crystal & space group & method & predicted logarithmic volume derivative of the minimum direct bandgap [eV] \\
\hline
nickel platinum fluoride (NiPtF6) & P-31c & ML-r2SCAN+U & -1.44 \\
RbNaCd2C6N6O6 & Pnma & ML-DFT (r2SCAN) & -1.32 \\
Rb2SiBr4 & P2_1/m & ML-r2SCAN+rVV10 & 0.66 \\
potassium metaphosphate & P-1 & ML-DFT (r2SCAN) & -3.64 \\
potassium sodium lead oxide (KNa7Pb2O7) & P2_1/c & ML-DFT (r2SCAN) & -2.00 \\
LaTiSbS6 & Pnma & ML-r2SCAN+rVV10 & 0.72 \\
scandium aluminum fluoride (ScAlF6) & Fm-3m & ML-DFT (r2SCAN) & -6.71 \\
KZrH4C3N5O9 & C2/m & ML-r2SCAN+rVV10 & 1.07 \\
Sr2NiGeS2O2 & I-4m2 & ML-DFT (r2SCAN) & -0.44 \\
Cu2MnHfSe4 & I-42m & ML-DFT (r2SCAN) & -0.01 \\
lithium strontium tin sulfide (Li2SrSnS4) & I-42m & ML-DFT (r2SCAN) & 0.43 \\
Ba12SrO6(O2)7 & R-3 & ML-DFT (r2SCAN) & 0.11 \\
scandium vanadium nickel antimonide (ScVNi2Sb2) & Pmn2_1 & ML-DFT (r2SCAN) & -0.37 \\
Sr2LaTeO6 & C2/m & ML-r2SCAN+U & -0.58 \\
BaNa2SiSe4 & P3_221 & ML-DFT (r2SCAN) & -0.91 \\
C6H4I2 & P2_1/c & ML-r2SCAN+rVV10 & 0.74 \\